Machine-learning estimates for materials that may not exist (not simulated directly):

- tetragonal ScNi2Ge2 (I4/mmm, No. 139), neutral vacant germanium site, Ge-rich: ML-r2SCAN E_form 2.16 eV
- monoclinic Dy8Rh2Au3 (C2/m, No. 12), neutral vacant rhodium site, Rh-rich: ML-r2SCAN E_form 2.62 eV
- MgAs5O10 (P-1), neutral O vacancy, O-rich: ML-r2SCAN E_form 2.05 eV
- CaGa2Au (Cmcm), neutral Ga vacancy, Ga-rich: ML-r2SCAN E_form 1.28 eV
- orthorhombic AgCd2AsO4 (Pmn21, No. 31), neutral vacant cadmium site, Cd-rich: ML-r2SCAN E_form 2.67 eV
- triclinic Dy8Ga2Sb2Te9S9 (P-1, No. 2), neutral vacant sulfur site, S-rich: ML-r2SCAN+rVV10 E_form 3.31 eV
- rhombohedral CoSnF6 (R-3, No. 148), neutral vacant tin site, Sn-rich: ML-r2SCAN+U E_form 11.89 eV
- BiCa2VO6 (P-1), neutral V vacancy, V-rich: ML-r2SCAN E_form 12.31 eV